Estimates, from a fitted model

Columns: ML-estimated enthalpy of formation [eV/atom]; ML-estimated melting point [K]; ML-estimated mean atomic volume [Å³]
HgBC4As4 is 0.70 602 22
Si7PbO15 is -2.92 1394 13.1
Hf3N is -1.07 2533 17.2
YPdF7 is -2.73 903 13.9
Al2Te5S13 is -0.30 651 26
Al2C9O12 is -1.23 502 16.9
Sr3N2 is -0.70 1527 23
Cu12Ta4S13 (space group I-43m) is -0.65 1262 18.6
AlO is -2.82 1923 12.2
ClInO is -1.70 1362 19.0
Rb3P is -0.34 873 41
As4Se is -0.05 673 23
trigonal Al2SeO2 (space group P-3m1) is -2.67 1803 12.9
InAl5Ca4SrO14 is -3.26 1912 14.0
monoclinic Dy4Se3S4 (space group C2/m) is -2.11 1677 24
ScAu3 (space group Pm-3m) is -0.62 1667 17.5
VSe0.1S0.943 is -1.14 1983 14.6
SrGa2F8 is -3.29 1042 13.3
Ca3NCl3 is -2.24 1313 23
S5Co2 is -0.48 1219 15.0
Ba3EuS4 is -2.40 2079 31
Ba2F15FeHf2 is -3.78 1054 14.4
cubic Cu4Ga (space group P213) is -0.09 1037 12.4
Si3Hf5 is -0.85 2824 18.2